Surrogate-model predictions

compound; symmetry; case; method; remark; result
4H-SiC; -; Cr interstitial defect paired with substitutional P on the C site; ML-estimated DFT-HSE06; -; association energy (energy cost of separating the pair) for P_C^+ + Cr_i^- -> (P_C–Cr_i)^0 0.68 eV
h-BN; #194; substitutional Ta on the B site paired with substitutional In on the B site; ML-predicted DFT-HSE06; -; association energy (energy cost of separating the pair) for In_B^0 + Ta_B^- -> (In_B–Ta_B)^- 1.28 eV
alpha-Al2O3; #167; substitutional Mg on the Al site paired with substitutional Fe on the Al site; ML-estimated DFT-HSE06; shallow levels aren't counted; (0/-) charge transition level above the VBM 1.68 eV
AlAs; -; Ge_i diffusion, neutral charge state; ML-estimated DFT-r2SCAN; -; migration barrier 0.85 eV
diamond-cubic Ge; Fd-3m; N on Ge's site next to Te on Ge's site; estimated DFT-HSE06; -; association energy (energy cost of separating the pair) for N_Ge^- + Te_Ge^2+ -> (N_Ge–Te_Ge)^+ 1.77 eV
WSe2; #194; Ga_i diffusion, bulk 2H, neutral charge state; ML-predicted DFT-r2SCAN; -; migration barrier 1.41 eV
quartz (SiO2); #154; Fe interstitial defect paired with substitutional Al on the Si site; ML-estimated DFT-HSE06; shallow levels aren't counted; (0/-) charge transition level above the VBM 5.56 eV
ZnTe; -; Zr_i diffusion, 1+ charge state; ML-estimated DFT-HSE06; -; migration barrier 1.72 eV
monoclinic Ga2O3; -; O self-interstitial paired with substitutional Zn on the Ga site; ML-predicted DFT-HSE06; shallow levels aren't counted; (-/3-) charge transition level above the VBM 3.7 eV
wurtzite BeO; -; substitutional Nb on the Be site paired with substitutional F on the O site; ML-estimated DFT-HSE06; -; association energy (energy cost of separating the pair) for neutral defects 2.89 eV
HfZrO4; #7; substitutional W on the Hf site paired with substitutional Br on the O site, ordered alloy structure; estimated DFT-HSE06; -; association energy (energy cost of separating the pair) for Br_O^- + W_Hf^4- -> (Br_O–W_Hf)^5- 1.27 eV
baddeleyite-type HfO2; -; Fe interstitial defect paired with substitutional Ca on the Hf site; surrogate DFT-HSE06; shallow levels aren't counted; (+/0) charge transition level above the VBM 2.45 eV
CdTe; F-43m; Sn migration by the vacancy mechanism, zinc-blende, on Cd's site, paired with a vacancy of Cd, charge -2; ML-DFT-r2SCAN; -; migration barrier 1.35 eV
CuAu-I ordered InGaAs2; P-4m2; Ti on Ga's site next to interstitial H, an ordered alloy; ML-estimated DFT-HSE06; -; association energy (energy cost of separating the pair) for Fermi level at the valence band maximum -0.24 eV
ceria (CeO2); Fm-3m; Ti on Ce's site next to a vacancy of Ce; ML-estimated DFT-HSE06; shallow levels aren't counted; (2-/4-) charge transition level below the CBM 1.88 eV
rhombohedral LaAlO3; R-3c; Fe on La's site next to a vacancy of Al; ML-predicted DFT-HSE06; shallow levels aren't counted; (+/0) charge transition level above the VBM 0.78 eV